Estimated by a model fitted to DFT

Within surrogate HSE06, P on Ga's site next to interstitial O in β-Ga2O3 is found to have a binding energy (positive if they attract) (P_Ga(+2) + O_i(0) → P_Ga–O_i(+2)) of 0.29 eV.

The H interstitial in the first coordination shell of a single Si atom replacing O in monoclinic HfO2 was studied in ML-predicted HSE06 (remark: shallow levels aren't counted), where its +7/+5 level, VBM-referenced equals 1.56 eV.

Within ML-predicted HSE06, the Fe_Sr substitutional defect immediately neighbouring Si on the O sublattice in tetragonal SrTiO3 is found to have a fixed-charge binding energy for Fe_Sr(-1) + Si_O(-2) → Fe_Sr–Si_O(-3) of 0.72 eV.

A single N atom replacing F in the first coordination shell of N at a site normally held by F in fluorite CaF2 was studied in ML-estimated HSE06 (remark: shallow levels aren't counted), where its transition level below conduction band (+3/+2) equals 7.98 eV.

Within ML-estimated HSE06, a complex of Si substituting for Ga and a Be interstitial in wurtzite GaN is found to have a binding energy evaluated at the valence band's top of -0.97 eV.

Within surrogate r2SCAN, interstitially diffusing Be carrying total charge +2 in zinc-blende GaP is found to have a migration barrier of 0.82 eV.

Within ML-estimated HSE06, the F-on-O substitution as a nearest neighbour of a single Mg atom replacing La in hexagonal La2O3 is found to have a binding energy (attraction positive) for F_O(-1) + Mg_La(-1) → F_O–Mg_La(-2) of 0.26 eV.

Within ML-HSE06, interstitial C in the +4 charge state in Y3Al5O12 (garnet) is found to have a migration barrier of 1.51 eV.

Within surrogate HSE06, Ta on Ga's site next to Ta on Ga's site in zinc-blende GaAs [F-43m] is found to have an association energy for Ta_Ga(+1) + Ta_Ga(+2) → Ta_Ga–Ta_Ga(+3) of -0.46 eV.

Within estimated HSE06, substitutional Te on the O sublattice beside Ga substituting for Al in θ-Al2O3 (remark: shallow levels aren't counted) is found to have a transition level above valence band (+2/+1) of 1.42 eV.

The nearest-neighbour pair of a single F atom replacing Te and W at a site normally held by Cd in zinc-blende CdTe was studied in ML-estimated HSE06, where its fixed-charge binding energy for F_Te(+1) + W_Cd(0) → F_Te–W_Cd(+1) equals 0.52 eV.

Within ML-HSE06, scandium at an indium site beside germanium in place of one zinc atom in crystalline InGaZnO4, with Ga and Zn ordered in rows is found to have a binding energy (positive if they attract) (between neutral defects) of 0.03 eV.

The H_i-K_i pair in α-quartz SiO2 was studied in ML-estimated HSE06 (remark: shallow levels aren't counted), where its thermodynamic charge transition level (0/-2) from the valence band equals 7.69 eV.

Within ML-estimated HSE06, Y occupying one Zr site directly beside Li on the Zr sublattice in baddeleyite (ZrO2) is found to have a binding energy for all-neutral constituents of 1.25 eV.

Sb replacing a Si atom next to a Fe_i interstitial in silicon was studied in ML-predicted HSE06, where its binding energy of the pair in charge state +1 equals 0 eV.

Within estimated HSE06, a defect pair of an interstitial Co atom and a vanadium atom occupying a Si lattice site in 3C-silicon carbide [F-43m, cubic] is found to have a pair binding energy (positive = bound) for neutral defects of 1.48 eV.

Within ML-predicted HSE06, a nearest-neighbor pair of the Hf vacancy and a Zn atom occupying a Hf site in hafnon, HfSiO4 is found to have a neutral-state association energy of 1.32 eV.

Within ML-predicted HSE06, the Si_Ga-F_i pair in zinc-blende GaSb [F-43m] is found to have a binding energy at E_F = mid-gap of 0.41 eV.

Within ML-predicted HSE06, Zn on Y's site next to a vacancy of O in cubic Y2O3 [Ia-3] is found to have a stabilization energy of the pair in Zn_Y(0) + v_O(+2) → Zn_Y–v_O(+2) of 1.21 eV.

The Y_Hf substitutional defect and one Li atom in place of a host Hf atom on neighbouring sites in HfZrO4 [Pc] (an ordered alloy) was studied in ML-estimated HSE06, where its fixed-charge binding energy (q = -4) equals -0.36 eV.

Within ML-estimated HSE06, P replacing a C atom next to an extra, interstitial Cl atom in cubic diamond (C) (remark: shallow levels aren't counted) is found to have a transition level above valence band (+2/+1) of 1.68 eV.

Within ML-HSE06, the Ga_Mo-Ta_Mo pair in molybdenite (MoS2) [P63/mmc] is found to have a charge-conserving binding energy for Ga_Mo(-1) + Ta_Mo(-1) → Ga_Mo–Ta_Mo(-2) of -0.44 eV.

The Cl_O-Ti_Cu pair in cuprite Cu2O was studied in ML-estimated HSE06, where its defect-pair binding energy for Cl_O(-1) + Ti_Cu(+1) → Cl_O–Ti_Cu(0) equals 0.85 eV.

As interstitial in charge state +1 in wurtzite ZnO was studied in ML-estimated r2SCAN, where its migration barrier equals 0.82 eV.

Ta on interstitial sites in charge state +3 in AlN (wurtzite) was studied in ML-HSE06, where its migration enthalpy equals 1.76 eV.

Within ML-HSE06, the Ag_Ga-Si_Ga complex in CuAu-type InGaAs2 (an ordered alloy) is found to have a fixed-charge binding energy for Ag_Ga(-1) + Si_Ga(+1) → Ag_Ga–Si_Ga(0) of 0.38 eV.

La replacing a Ge atom next to a Co_i interstitial in germanium was studied in ML-estimated HSE06, where its charge-conserving binding energy for La_Ge(-1) + Co_i(+1) → La_Ge–Co_i(0) equals 0.55 eV.

Interstitial H next to an extra, interstitial Li atom in zinc-blende AlAs was studied in surrogate HSE06, where its binding energy of the neutral pair equals 2.41 eV.

A complex of Y replacing a Ge atom and a Na_i interstitial in hexagonal GeO2 was studied in ML-estimated HSE06, where its binding energy associated with Y_Ge(0) + Na_i(+1) → Y_Ge–Na_i(+1) equals 0.64 eV.

The nearest-neighbour configuration of Si substituting for N and a single La atom replacing Si in orthorhombic Si2N2O was studied in ML-predicted HSE06, where its reaction energy gain for La_Si(-1) + Si_N(0) → La_Si–Si_N(-1) equals 0.58 eV.

Within estimated HSE06, As on the Zr site beside As at a Zr site in zircon, ZrSiO4 is found to have a pair binding energy (As_Zr(-3) + As_Zr(-3) → As_Zr–As_Zr(-6)) of -1.34 eV.

Within ML-r2SCAN, interstitial N atoms with charge -1 in LaAlO3 (rhombohedral) is found to have a diffusion barrier of 1.33 eV.